Within ML-HSE06 hybrid DFT, interstitial K (K_i) in antifluorite K2S (remark: further charges may be stable) is found to have a transition level below conduction band (+1/0) of 0.10 eV.
A substitutional N impurity at the O site (NO) in Ga2O3 [C2/m] was studied in ML-r²SCAN with HSE06 band edges (remark: further charges may be stable), where its transition level below conduction band (+1/0) equals 2.70 eV.
Within ML-DD-RSH-CAM, Br on Se's site in Ba3P2Se8 [P21/c] (remark: further charges may be stable) is found to have a transition level below conduction band (+1/0) of 1.07 eV.
Ge on P's site in MgBeSn2P4 [I-4] was studied in ML-r²SCAN with HSE06 band edges (remark: further charges may be stable), where its transition level below conduction band (+1/0) equals 1.64 eV.
Within ML-r²SCAN+rVV10 with HSE06 band edges, interstitial In in RbInTe2 [I-42d] (remark: further charges may be stable) is found to have a transition level below conduction band (+1/0) of 0.38 eV.
Within ML-HSE06 hybrid DFT, H in an interstitial position (H_i) in Al2AsP [I-42d] (remark: further charges may be stable) is found to have a transition level below conduction band (+1/0) of 0.85 eV.
Within ML-HSE06 hybrid DFT, a substitutional Cl impurity at the S site (ClS) in CdS [F-43m] (remark: further charges may be stable) is found to have a transition level below conduction band (+1/0) of 0.02 eV.
A substitutional Cl impurity at the O site (ClO) in BaO2 [C2/c] was studied in ML-HSE06 hybrid DFT (remark: further charges may be stable), where its transition level below conduction band (+1/0) equals 3.34 eV.
A substitutional Al impurity at the Mg site (AlMg) in As4Ga2MgSi [I-42m] was studied in ML-HSE06 hybrid DFT (remark: further charges may be stable), where its transition level below conduction band (+1/0) equals 0.00 eV.
A substitutional F impurity at the O site (FO) in CeNa6O5 [I4mm] was studied in ML-r²SCAN with HSE06 band edges (remark: further charges may be stable), where its transition level below conduction band (+1/0) equals 1.14 eV.
Within ML-HSE06 hybrid DFT, a substitutional Mn impurity at the Zn site (Mn_Zn) in N3VZn2 [Cmc2_1] (remark: further charges may be stable) is found to have a transition level below conduction band (+1/0) of 1.53 eV.
A substitutional Zr impurity at the O site (ZrO) in Ga3N3OZn [P1] was studied in ML-r²SCAN with HSE06 band edges (remark: further charges may be stable), where its transition level below conduction band (+1/0) equals 0.68 eV.